Task: estimate the ML-r2SCAN+rVV10 result for amorphous AgTeO (atomic ratio Ag:Te:O = 14:48:38) (remark: a learned potential made the glass).
Answer: ΔEf -0.43 eV per atom

Task: estimate the ML-r2SCAN+rVV10 result for amorphous Hf35Co34Ta31 oxide (remark: a learned potential made the glass).
Answer: ΔEf -2.99 eV per atom

Q: What does ML-r2SCAN+rVV10 give for amorphous Y54Si33Sc13 oxynitride with 50% N (remark: a learned potential made the glass)?
A: The ΔEf is -2.57 eV per atom.

Task: estimate the ML-r2SCAN+rVV10 result for amorphous La–Zr–Al–O (20.9 at.% La, 10.2 at.% Zr, 6.8 at.% Al and 62 at.% O) (remark: a learned potential made the glass).
Answer: ΔEf -3.65 eV per atom

Task: estimate the ML-r2SCAN+rVV10 result for amorphous Si–La–B–O (21.1 at.% Si, 12.9 at.% La, 1.8 at.% B and 64.2 at.% O) (remark: a learned potential made the glass).
Answer: ΔEf -3.27 eV per atom

Task: estimate the ML-r2SCAN+rVV10 result for amorphous GaGeTe (atomic ratio Ga:Ge:Te = 28:10:62) (remark: a learned potential made the glass).
Answer: ΔEf -0.17 eV per atom

Q: What does ML-r2SCAN+rVV10 give for amorphous Si67Ba18Nb15 oxide (remark: a learned potential made the glass)?
A: The ΔEf is -3.04 eV per atom.

Q: What does ML-DFT (r2SCAN) give for FeAuHf glass (atomic ratio Fe:Au:Hf = 54:34:12) (remark: a learned potential made the glass)?
A: The ΔEf is -0.02 eV per atom.

Task: estimate the ML-r2SCAN+rVV10 result for amorphous Zr–Sr–P–Al–O (23.5 at.% Zr, 4.5 at.% Sr, 4.1 at.% P, 2.4 at.% Al and 65.5 at.% O) (remark: a learned potential made the glass).
Answer: ΔEf -3.47 eV per atom

Q: What does ML-r2SCAN+rVV10 give for TaSrAs glass (atomic ratio Ta:Sr:As = 67:25:8) (remark: a learned potential made the glass)?
A: The ΔEf is 0.16 eV per atom.

Q: What does ML-r2SCAN+rVV10 give for amorphous In–Y–Si–O (24.9 at.% In, 12.3 at.% Y, 2.4 at.% Si and 60.5 at.% O) (remark: a learned potential made the glass)?
A: The ΔEf is -2.50 eV per atom.

Task: estimate the ML-DFT (r2SCAN) result for amorphous Co57B19Y12Cr12 (remark: a learned potential made the glass).
Answer: ΔEf 0.02 eV per atom

Task: estimate the ML-r2SCAN+rVV10 result for amorphous Zn–Sn–Ga–O (21.3 at.% Zn, 12.9 at.% Sn, 7.5 at.% Ga and 58.3 at.% O) (remark: a learned potential made the glass).
Answer: ΔEf -1.72 eV per atom

Q: What does ML-r2SCAN+rVV10 give for amorphous SbSeS (atomic ratio Sb:Se:S = 35:61:4) (remark: a learned potential made the glass)?
A: The ΔEf is -0.15 eV per atom.

Task: estimate the ML-r2SCAN+rVV10 result for amorphous SiN:H (44 at.% Si, 21 at.% N and 35 at.% H, density 3.081 g/cm³) (remark: a learned potential made the glass).
Answer: ΔEf -0.13 eV per atom

Q: What does ML-r2SCAN+rVV10 give for amorphous Ge41In34Sb25 oxide (remark: a learned potential made the glass)?
A: The ΔEf is -1.70 eV per atom.

Task: estimate the ML-r2SCAN+rVV10 result for amorphous Si19S44Te37 (remark: a learned potential made the glass).
Answer: ΔEf -0.29 eV per atom

Q: What does ML-DFT (r2SCAN) give for amorphous Mo58B37Ti5 (remark: a learned potential made the glass)?
A: The ΔEf is -0.11 eV per atom.

Q: What does ML-r2SCAN+rVV10 give for amorphous Si74Ge21B5 oxide (remark: a learned potential made the glass)?
A: The ΔEf is -2.68 eV per atom.

Q: What does ML-r2SCAN+rVV10 give for amorphous GeSbTeS (atomic ratio Ge:Sb:Te:S = 16:4:43:37) (remark: a learned potential made the glass)?
A: The ΔEf is -0.07 eV per atom.

Q: What does ML-r2SCAN+rVV10 give for amorphous AlSbSe (atomic ratio Al:Sb:Se = 21:58:21) (remark: a learned potential made the glass)?
A: The ΔEf is -0.25 eV per atom.

Task: estimate the ML-r2SCAN+rVV10 result for amorphous Cr53Ta47 oxide (remark: a learned potential made the glass).
Answer: ΔEf -2.60 eV per atom

Task: estimate the ML-r2SCAN+rVV10 result for amorphous MgBiS (atomic ratio Mg:Bi:S = 27:7:66) (remark: a learned potential made the glass).
Answer: ΔEf -0.82 eV per atom

Task: estimate the ML-DFT (r2SCAN) result for amorphous PtP (atomic ratio Pt:P = 15:85) (remark: a learned potential made the glass).
Answer: ΔEf -0.10 eV per atom

Q: What does ML-r2SCAN+rVV10 give for amorphous Hf–Al–Ta–O (20.1 at.% Hf, 11.5 at.% Al, 3.1 at.% Ta and 65.3 at.% O) (remark: a learned potential made the glass)?
A: The ΔEf is -3.51 eV per atom.

Q: What does ML-DFT (r2SCAN) give for TaNi glass (atomic ratio Ta:Ni = 87:13) (remark: a learned potential made the glass)?
A: The ΔEf is 0.11 eV per atom.

Q: What does ML-DFT (r2SCAN) give for amorphous FeSiB (atomic ratio Fe:Si:B = 55:15:30) (remark: a learned potential made the glass)?
A: The ΔEf is -0.04 eV per atom.

Task: estimate the ML-r2SCAN+rVV10 result for amorphous ZnSiSeS (atomic ratio Zn:Si:Se:S = 24:11:30:35) (remark: a learned potential made the glass).
Answer: ΔEf -0.54 eV per atom

Task: estimate the ML-DFT (r2SCAN) result for amorphous CoFeB (atomic ratio Co:Fe:B = 35:24:41) (remark: a learned potential made the glass).
Answer: ΔEf -0.05 eV per atom

Task: estimate the ML-r2SCAN+rVV10 result for amorphous Hf73Ge14Ta13 oxide (remark: a learned potential made the glass).
Answer: ΔEf -3.35 eV per atom

Task: estimate the ML-r2SCAN+rVV10 result for amorphous Zn80Ca11Al9 oxide (remark: a learned potential made the glass).
Answer: ΔEf -1.90 eV per atom

Task: estimate the ML-r2SCAN+rVV10 result for amorphous Al–Hf–Ti–O (25.6 at.% Al, 7.5 at.% Hf, 4.5 at.% Ti and 62.4 at.% O) (remark: a learned potential made the glass).
Answer: ΔEf -3.35 eV per atom